These calculated values have been blurred a little, so none is exact

Compound	Space group	System	Theory	Remark	Result
monoclinic HfO2	P21/c	W substituting for Hf and one Sn atom in place of a host Hf atom side by side	approximate HSE06	-	0/-2 level relative to the VBM 4.33 eV
bixbyite Y2O3	-	substitutional Si on the Y site adjacent to the F_O substitutional defect	approximate HSE06	-	thermodynamic -1/-2 level above the valence band 4.73 eV
α-quartz SiO2	-	complex of Ge on the Si site and a missing O atom	approximate HSE06	Ge_Si–v_O(+2) may not be converged	binding energy (Fermi level at the valence band's top) 0.26 eV
β-Ga2O3	-	nearest-neighbor pair of a missing O atom and a Be_Ga substitution	approximate HSE06	-	reaction energy gain for Be_Ga(-1) + v_O(0) → Be_Ga–v_O(-1) -0.02 eV